NbWCoPt (space group Pmmm) by ML-DFT (r2SCAN) -> estimated band gap with spin-orbit coupling 0.00 eV
Zn3InAlO6 (space group R3m) by ML-DFT (r2SCAN) -> strongest infrared line 401 cm-1